ML estimates for possibly hypothetical materials (not calculations):

With ML-r²SCAN+rVV10, we obtain for PrCd(100) [Pm$\bar{3}$m] on top of SrHCl(001) [P4/nmm] (remark: this method failed a lab check) a work of separation W$_{sep}$ of 0.51 J m⁻².

Calculations on Ba$_2$In$_5$As$_5$ (Pnma) with ML-DFT-r2SCAN yield an electronic contribution to the dielectric constant from r2SCAN of 13.1.

With ML-DFT-r2SCAN, we obtain for Ac$_2$InB$_6$Pt$_3$Rh$_{14}$ (P4/mbm) a Drude plasma frequency of 3.14 eV.

Calculations on bilayer HfTe2I2 with ML-r²SCAN+rVV10 (remark: this method failed a lab check) yield an ideal work of separation of 0.236 J m⁻².

Calculations on LaHfO (P4/nmm) with ML-DFT-r2SCAN yield a predicted energy gap of 0.00 eV.

Calculations on the (216) surface of FeCo2Ni3 (P4/mmm) with ML-DFT-r2SCAN yield a WF of 4.80 eV.

Calculations on ScZr$_2$As (Cmcm) with ML-DFT-r2SCAN yield an average linear thermal expansion coefficient at 300 K of 9.0 ppm/K.

Calculations on Cmcm ScSi(010) on P63/mmc Hf2S(0001) with ML-r²SCAN+rVV10 (remark: this method failed a lab check) yield a work of separation W$_{sep}$ of 2.80 J m⁻².

With ML-DFT-HSE06, we obtain for Na2HgSiO4 (Pc) a predicted energy gap of 3.15 eV.

Calculations on amorphous Sn-In-Zn-Hf-O (cation ratio Sn:In:Zn:Hf = 41:28:26:5) with ML-DFT-r2SCAN (remark: a learned potential made the glass) yield a low-frequency dielectric constant of 15.5.

With ML-DFT-HSE06, we obtain for vanadium on the La site in lanthanum aluminium oxide (R$\bar{3}$c) (remark: further charges may be stable) an acceptor ionization energy (0/-) of 3.42 eV.

With ML-DFT-r2SCAN, we obtain for Pd$_2$NiRu$_2$ (P4/mbm) a compression modulus of 237 GPa.